Estimates, from a fitted model

ML-estimated melting point [K]:
Lu₂Si₁₇: 1232
Rb3CeI6: 875
FeY₂S₄: 1794
CaGa2Si2O8: 1748
Cu₃TeSe₃Cl: 813
Dy26Tc2Sb9Os8: 1637
ZnLi₂Ge₄Te₄Se₃: 833
B7Pd3BrO13: 1436
VKN₂: 1436
K11Ta3ZnF28: 869
ScSn2I7: 695
Nb2P0.17S0.83C: 2389
CoAlN₂: 1918
Tb2Co12Au7: 1463
Pa-3 RuS1.344Se0.576: 1787
La6Ce2Eu3Ir10: 1537
PtZn₁₅Se₅S₁₂: 1574
C2/c CaMgGe2O6: 1671
dicesium zinc tetraiodide: 736
BiNb: 1509
Mg₂Li₃I₇: 705
Pd₀.₇₅Nb₀.₃₇₈Se₂: 1085
P21/c K2CoP2S6: 902
Cs0.67Rb1.33: 329